Estimates from a network trained on simulations for known or invented materials:

ML-r2SCAN predicts that CaLi3Rh4O12 (space group Im-3) has a cohesive energy (E_coh) of 4.51 eV atom⁻¹. ML-r2SCAN gives AsIr6La2 (space group C222_1) a cohesive energy (E_coh) of 6.57 eV atom⁻¹. ML-r²SCAN+rVV10 predicts that Cs2Sb3S4 (space group Ibam) has a cohesive energy (E_coh) of 3.22 eV atom⁻¹. ML-r2SCAN predicts that Al9Zn5Co3Au2 (space group Imma) has a cohesive energy (E_coh) of 3.40 eV atom⁻¹.